Estimates, from a fitted model

Columns: ML-estimated room-temperature thermal conductivity [W/(m K)]; ML-estimated shear modulus [GPa]; ML-estimated volume per atom V₀ [Å³ per atom]
Rb<sub>4</sub>Pb<sub>2</sub>O<sub>5</sub>: 1.02 15.1 21.8
Hf<sub>2</sub>Tm<sub>2</sub>O<sub>7</sub>: 1.81 97 12.78
ClF5: 1.09 5.1 14.99
AlGe2HO6: 5.4 51 11.07
LaNaO<sub>6</sub>Si<sub>2</sub>: 2.22 42.7 13.16
Y<sub>0.27</sub>Tm<sub>1.73</sub>MoO<sub>6</sub>: 2.59 56 12.51
lithium aluminum disulfide: 10.4 23.4 19.69
Sr(HO)2: 8.1 19.6 11.96